Estimated by a model fitted to DFT

{"compound": "R-3m Bi2Te2S(0001) on P-31m InSiTe3(0001)", "method": "ML-predicted r2SCAN+rVV10", "work of interfacial separation [J/m²]": 0.32}
{"compound": "copper(111) deposited on tantalum disilicide (11−21)", "method": "ML-predicted r2SCAN+rVV10", "remark": "this method has passed no lab check, and failed one on pairs that react", "work of separation (WoS) [J/m²]": 3.44}
{"compound": "R-3m KNdS2(10-14) covered by P63/mmc SrCuAs(10-10)", "method": "ML-predicted r2SCAN+rVV10", "work of interfacial separation [J/m²]": 1.04}
{"compound": "P21/c Pd7Se2(10-1) covered by Cmcm scandium monosilicide (111)", "method": "ML-predicted r2SCAN+rVV10", "work of interfacial separation [J/m²]": 3.27}